Values estimated by a neural network for possibly hypothetical materials (not first-principles results).

[ML-r²SCAN+U] tetragonal Cr₂ZnLaO₇ (P4̄2₁c, No. 114): ΔE to next CB (same spin) = 0.0 eV
[ML-r²SCAN shifted to the HSE06 gap + spin-orbit coupling] tetragonal BeRb₃Cl₅ (I4/mcm, No. 140): predicted absorption onset relative to the band gap = 0.19 eV
[ML-r²SCAN+rVV10] orthorhombic K₅IBrClO (Immm, No. 71): atomization energy per atom = 3.0 eV per atom
[ML-r²SCAN+rVV10] tetragonal La₅P₄S (I4/mmm, No. 139): unscreened Drude plasma energy = 2.9 eV
[ML-r²SCAN+rVV10] tetragonal TlScGe (I4₁/amd, No. 141): Young's modulus (Y) = 66 GPa
[ML-r²SCAN] cubic FeH₂ (Fm3̄m, No. 225): rms Fermi velocity ⟨v_F²⟩^(1/2) = 3.6 ×10⁵ m/s
[ML-r²SCAN] rhombohedral NbCu₂Ba (R3̄m, No. 166): luminous transmittance of a 10 nm thick film = 29 %
[ML-HSE06] orthorhombic Pa₂CaSr₃N₆ (Cmc2₁, No. 36): electronic zero-frequency reflectivity R(0) = 0.17
[ML-r²SCAN] hexagonal Al₃Ag₂Sr (P6/mmm, No. 191), neutral Al monovacancy: change in total supercell magnetisation on introducing a vacancy = 0.00 μB
[ML-r²SCAN] Ti3Pd4Ge2Si2 (Immm): atomization energy per atom = 5.0 eV per atom
[ML-r²SCAN] trigonal InVCuC (P3̄m1, No. 164): density = 7.4 g/cm^3
[ML-r²SCAN + spin-orbit coupling] tetragonal NbTa₂LaN₆ (I4̄m2, No. 119): spin splitting of the conduction band = 0 meV
[ML-r²SCAN+rVV10] monoclinic V₄SnO₁₂ (C2/c, No. 15): density = 3.6 g/cm^3
[ML-r²SCAN+rVV10] monoclinic TlLi₂CsCl₆(101) surface (Cm, No. 8): predicted forbidden gap width at the crystal surface = 2.1 eV
[ML-HSE06] KRbTlInBr4 (C2): predicted minimum direct band gap with spin-orbit coupling = 3.2 eV
[ML-r²SCAN] monoclinic Au₂Hf₃Ca₄ (C2/m, No. 12): predicted energy gap including spin-orbit interaction = 0.0 eV
[ML-r²SCAN+rVV10] orthorhombic Ba₂GeSe₃F₂ (Pnma, No. 62): elastic stiffness C13 = 27 GPa
[ML-r²SCAN] monoclinic PtAc₂LiO₆ (P2₁/c, No. 14): DOS at E_F = 0.42 per eV per atom
[ML-r²SCAN] hexagonal PdSr₂Ge₃ (P6/mmm, No. 191): imaginary dielectric function ε_2 (interband only) at 0.75 eV = 19
[ML-r²SCAN+rVV10 and r²SCAN] monoclinic AgCl₂ (P2₁/c, No. 14): conduction-band polaron binding energy = 25 meV
[ML-r²SCAN] cubic CuCoHfSc (F4̄3m, No. 216): universal anisotropy factor A_U = 0.05
[ML-r²SCAN+rVV10 shifted to the HSE06 gap] monoclinic Zn₂SrK₂Se₄ (C2/m, No. 12): predicted absorption onset relative to the band gap = 0.15 eV
[ML-r²SCAN+rVV10] Fm-3m KCl(100) on Pm-3m NbO(100): shortest nearest-neighbour distance across the interface = 2.7 Å
[ML-r²SCAN] orthorhombic Fe₃La₂As₄ (Cmcm, No. 63): magnitude of the spin polarisation of the Fermi-level density of states = 0 %